Machine-learning estimates, not calculations

ML-HSE06 run on rhombohedral LaAlO3 (space group R-3c), sodium atom at an interstitial site beside substitutional hafnium on the aluminum sublattice finished: binding energy (positive if they attract) (Fermi level at the conduction band's bottom) = -0.05 eV
ML-estimated HSE06 run on zinc-blende BN, nearest-neighbor pair of a B vacancy and Zr in place of one B atom finished: binding energy (positive if they attract) (Zr_B(+1) + v_B(-3) → Zr_B–v_B(-2)) = 3.75 eV